Estimated by a model fitted to DFT

Formula	Symmetry	System	Functional	Eb (isolated defects minus complex) for n-type limit, EF = Ec [eV]
monoclinic HfO2	#14	niobium dopant on a hafnium site paired with a selenium dopant on an oxygen site	surrogate HSE06 hybrid DFT	0.68